| crystal | space group | case | theory | remark | result |
|---|---|---|---|---|---|
| Mg3Zn4Se7 | C2 | Mo on Zn's site | an ML model of the study of a defect (r²SCAN, against HSE06's band edges, with one trapped carrier's self-interaction removed) | further charges may be stable | defect formation energy E_f (EF at midgap, most favorable chemical potentials) 2.35 eV |
| hexagonal hafnium | P6/mmm, hexagonal | isolated Si impurity | ML-DFT-r2SCAN | - | impurity solution energy relative to its pure element -0.58 eV |